Estimated by a model fitted to DFT

Q: What does surrogate r2SCAN give for the Co_Ge–V_Ge complex carrying total charge 0 in germanium?
A: The long-range migration barrier is 0.77 eV.

Task: estimate the ML-HSE06 result for Mn on Al's site next to interstitial Mn in wurtzite AlN (remark: shallow levels aren't counted).
Answer: +3/+2 level below the conduction band minimum 4.86 eV